Surrogate-model predictions

Task: estimate the surrogate r2SCAN+rVV10 result for Mo3Ga(111) grown on BAs(111)A (remark: this method failed a lab check: work of separation).
Answer: interfacial work of separation 3.7 J m⁻²

Task: estimate the surrogate r2SCAN+rVV10 result for VIr3(100) grown on Sm(0001).
Answer: interfacial work of separation 4.3 J m⁻²

Q: What does surrogate r2SCAN+rVV10 give for SnO(001) grown on rhombohedral LaAlO3(01-12)?
A: The interfacial work of separation is 0.6 J m⁻².

Task: estimate the surrogate r2SCAN+rVV10 result for tetragonal MoO2(001) grown on TiAl3(101).
Answer: interfacial work of separation 3.5 J m⁻²

Q: What does surrogate r2SCAN+rVV10 give for Li(110) grown on Ba3SnO(100)?
A: The interfacial work of separation is 1.1 J m⁻².

Q: What does surrogate r2SCAN+rVV10 give for R-3m PtCoO2(0001) on Fm-3m SrCl2(110) (remark: this method failed a lab check: work of separation)?
A: The interfacial work of separation is 1.4 J m⁻².

Task: estimate the surrogate r2SCAN+rVV10 result for Cr3C(011) grown on LiBr(100) (remark: this method failed a lab check: work of separation).
Answer: interfacial work of separation 0.6 J m⁻²

Task: estimate the surrogate r2SCAN+rVV10 result for Pnnm CaCl2(010) on P4/nmm PrOCl(001).
Answer: interfacial work of separation 0.5 J m⁻²

Q: What does surrogate r2SCAN+rVV10 give for Rb2HgO2(001) grown on ScF3(100)?
A: The interfacial work of separation is 0.3 J m⁻².

Task: estimate the surrogate r2SCAN+rVV10 result for rhombohedral CuAlO2(01-12) grown on perovskite CaSnO3(010).
Answer: interfacial work of separation 1.5 J m⁻²

Q: What does surrogate r2SCAN+rVV10 give for P-3m1 ZrTe2(0001) on Pnma PtGe(011)?
A: The interfacial work of separation is 0.5 J m⁻².

Task: estimate the surrogate r2SCAN+rVV10 result for Zr(10-10) grown on cubic ZnS(100) (remark: this method failed a lab check: work of separation).
Answer: interfacial work of separation 2.8 J m⁻²

Q: What does surrogate r2SCAN+rVV10 give for Fd-3m PrMg2(110) on Cc Cu2GeS3(010) (remark: this method failed a lab check: work of separation)?
A: The interfacial work of separation is 2.3 J m⁻².

Q: What does surrogate r2SCAN+rVV10 give for Fe(110) grown on V(100)?
A: The interfacial work of separation is 4.8 J m⁻².

Task: estimate the surrogate r2SCAN+rVV10 result for Ta(110) bonded to rock salt-type LiF(001) (remark: this method failed a lab check: a work of adhesion's change between two substrates).
Answer: interfacial work of separation 0.4 J m⁻²

Q: What does surrogate r2SCAN+rVV10 give for Pm-3m SrTl(110) on Pm-3m SmRh(110)?
A: The interfacial work of separation is 1.7 J m⁻².

Task: estimate the surrogate r2SCAN+rVV10 result for Nb5Ge3(101) grown on MgNb2O6(100) (remark: this method failed a lab check: work of separation).
Answer: interfacial work of separation 1.9 J m⁻²

Task: estimate the surrogate r2SCAN+rVV10 result for Pm-3m ThTe(110) on R-3m Bi2Te2Se(0001) (remark: this method failed a lab check: work of separation).
Answer: interfacial work of separation 0.9 J m⁻²

Task: estimate the surrogate r2SCAN+rVV10 result for Cmcm TiSi2(001) on P63/mmc Sr(0001).
Answer: interfacial work of separation 1.5 J m⁻²

Q: What does surrogate r2SCAN+rVV10 give for HfSi2(010) grown on cubic GeTe(100) (remark: this method failed a lab check: work of separation)?
A: The interfacial work of separation is 1.9 J m⁻².

Q: What does surrogate r2SCAN+rVV10 give for ThN(100) grown on β-W(110)?
A: The interfacial work of separation is 3.3 J m⁻².

Task: estimate the surrogate r2SCAN+rVV10 result for R-3 CaSnO3(10-14) on I41/amd TiO2(112).
Answer: interfacial work of separation 1.2 J m⁻²

Q: What does surrogate r2SCAN+rVV10 give for Ti2AlC(0001) grown on Pd13Te3(111)?
A: The interfacial work of separation is 4.3 J m⁻².

Task: estimate the surrogate r2SCAN+rVV10 result for LaCu2(10-11) grown on TaAs2(10-1).
Answer: interfacial work of separation 2.1 J m⁻²

Task: estimate the surrogate r2SCAN+rVV10 result for P4/mbm Mo3B2(201) on P42/mnm V8N(110).
Answer: interfacial work of separation 4.9 J m⁻²

Q: What does surrogate r2SCAN+rVV10 give for Fd-3m Ge(100) on P4/nmm NdSF(001)?
A: The interfacial work of separation is 1 J m⁻².

Q: What does surrogate r2SCAN+rVV10 give for CuS(0001) grown on CaWO4(112) (remark: this method failed a lab check: work of separation)?
A: The interfacial work of separation is 0.5 J m⁻².

Q: What does surrogate r2SCAN+rVV10 give for MoP(10-11) grown on Sr2Sn(001) (remark: this method failed a lab check: work of separation)?
A: The interfacial work of separation is 1.8 J m⁻².

Q: What does surrogate r2SCAN+rVV10 give for NdMg2(111) grown on SnSe(100) [Pnma] (remark: this method failed a lab check: work of separation)?
A: The interfacial work of separation is 1.6 J m⁻².

Q: What does surrogate r2SCAN+rVV10 give for PtCoO2(01-12) grown on FeAl6(100)?
A: The interfacial work of separation is 2.9 J m⁻².

Q: What does surrogate r2SCAN+rVV10 give for ThP(100) grown on B13C2(01-15)?
A: The interfacial work of separation is 2.6 J m⁻².

Q: What does surrogate r2SCAN+rVV10 give for CoGa3(001) grown on InBr(010) (remark: this method failed a lab check: work of separation)?
A: The interfacial work of separation is 1.2 J m⁻².